Estimates, from a fitted model

# ML-estimated elastic constant C44 [GPa]
RhScV: 38.1
Sn3Ta5: 45.6
Zn0.6Fe1.4CrO4: 79
Ta3Si: 100
V2Ta3O9: 86
AlPSe4: 19.3
Bi2Rb4Br9Cl: 7.4
EuTi0.8Nb0.2O3: 99
B26N7: 164
Ni0.17Pt0.83: 98
SmB2Si2C: 80
MnLiF3: 32.8
Sn0.02Pb0.98: 15.1
AlIn2N3: 70
MgSCu2: 50
Bi8Sn5Te20: 26.8
hexagonal SnZn2 (P63/mmc): 26.0
cadmium monochloride (CdCl): 10.3
Na9BSb2P2: 10.6
Os3Mo4Ta6: 114
MnClF: 17.0
CdAlNi2: 92
Mn2.49Sn1.51: 49.4
ordered Mg0.4Hg0.6Te: 13.6
Ca2Ti3Cl16: 7.9
Sm2CdSe4: 25.0
Pb3MgTa2O9: 76
Sn0.92Pb0.08: 21.2
Nb2CoPb3O9: 54
PdCl: 12.7
Nb1.2Mn1.8: 92
Sn2La: 33.3